Machine-learning estimates, not calculations

Formula; Method; Remark; W_sep [J/m^2]
orthorhombic Sb2S3(101) on orthorhombic LiC(101); ML-predicted r2SCAN+rVV10; -; 0.37
antifluorite Ir2P(111) on GaSe(0001) (P6_3/mmc); ML-predicted r2SCAN+rVV10; this method failed a lab check: work of separation; 1.14